Machine-learning estimates:

Formula  Symmetry  Case  Functional  Migration barrier [eV]
OsY$_{2}$C$_{2}$  Pnma  Os$_\text{i}$ diffusion, path: the easiest  ML-r2SCAN on a learned potential's paths  0.9
FeY$_{2}$O$_{4}$  Cmce  vacancy-mediated O self-diffusion, ion charge: -2, path: the easiest  ML-r2SCAN on a learned potential's paths  0.6
SnMgO$_{3}$  R-3  vacancy-mediated Mg self-diffusion, ion charge: 2, path: the easiest  ML-r2SCAN on a learned potential's paths  2.0
AlMo$_{3}$  Pm-3n  vacancy-mediated Mo self-diffusion, path: the easiest  ML-r2SCAN on a learned potential's paths  1.5
Y$_{2}$SbO$_{2}$  I4/mmm  vacancy-mediated O self-diffusion, path: the easiest  ML-r2SCAN on a learned potential's paths  0.9
Ga$_{3}$SiS$_{4}$  Pmn2$_{1}$  vacancy-mediated Ga self-diffusion, ion charge: 1, path: the easiest  ML-r2SCAN on a learned potential's paths  0.8
SnRhCoV  F-43m  vacancy-mediated Sn self-diffusion, path: the easiest  ML-r2SCAN on a learned potential's paths  1.1
Sr2Ti12Si4Ir3Os  Fm-3  Os migration by the interstitial mechanism, path: the easiest  ML-r2SCAN on a learned potential's paths  1.2
BiRh$_{2}$Ir$_{8}$  C2/m  vacancy-mediated Ir self-diffusion, path: the easiest  ML-r2SCAN on a learned potential's paths  2.2
SnGa$_{4}$P$_{10}$  R3m  vacancy-mediated Ga self-diffusion, ion charge: 1, path: the easiest  ML-HSE06 on a learned potential's paths  1.6
Ta$_{2}$Be$_{4}$O$_{9}$  P-3c1  vacancy-mediated O self-diffusion, ion charge: -2, path: the easiest  ML-HSE06 on a learned potential's paths  1.4
Ba$_{3}$SiO$_{5}$  I4/mcm  vacancy-mediated Ba self-diffusion, ion charge: 2, path: the easiest  ML-r2SCAN on a learned potential's paths  1.3
Ga$_{2}$MgO$_{4}$  P6$_{3}$22  Mg$_\text{i}$ diffusion, ion charge: 2, path: the easiest  ML-r2SCAN on a learned potential's paths  0.9
K3Mg2US6  C2/m  S migration by the vacancy mechanism, charge: -2, path: the easiest  ML-HSE06 on a learned potential's paths  1.1
C₉H₆DyN₃O₇  No. 19  N vacancy diffusion, ion charge: 2, path: the easiest  ML-HSE06 on a learned potential's paths  1.2
ordered Hf$_{0.2}$Ti$_{0.8}$N  I4/mmm  vacancy-mediated N self-diffusion, path: the easiest  ML-r2SCAN on a learned potential's paths  2.6
MgBa$_{2}$Sb$_{2}$  Ibam  Sb$_\text{i}$ diffusion, path: the easiest  ML-r2SCAN+rVV10 on a learned potential's paths  0.5
Ba3In2O6  I4/mmm  O migration by the interstitial mechanism, charge: -2, path: the easiest  ML-HSE06 on a learned potential's paths  1.0
InNO4  Pbcn  In migration by the vacancy mechanism, charge: 3, path: the easiest  ML-r2SCAN on a learned potential's paths  1.8
AlGd$_{3}$O$_{6}$  R-3  vacancy-mediated O self-diffusion, ion charge: -2, path: the easiest  ML-HSE06 on a learned potential's paths  0.7
CaZrO3  Amm2  O migration by the vacancy mechanism, charge: -2, path: the easiest  ML-HSE06 on a learned potential's paths  0.5
ZrBa$_{8}$Ge$_{7}$O$_{24}$  I4mm  vacancy-mediated Ba self-diffusion, ion charge: 2, path: the easiest  ML-r2SCAN on a learned potential's paths  3.9
ZrBa$_{2}$Te$_{4}$  I4/mmm  Te$_\text{i}$ diffusion, path: the easiest  ML-r2SCAN+rVV10 on a learned potential's paths  0.4
Cd$_{3}$Cs$_{2}$S$_{4}$  P4$_{2}$/mcm  vacancy-mediated S self-diffusion, ion charge: -2, path: the easiest  ML-r2SCAN on a learned potential's paths  0.9